Q: What does ML-DFT (r2SCAN) give for La$_2$Hf$_2$O$_5$Se$_2$ in I4/mmm (at 300 K)?
A: The frequency below which heat is carried (90%) is 200 cm-1.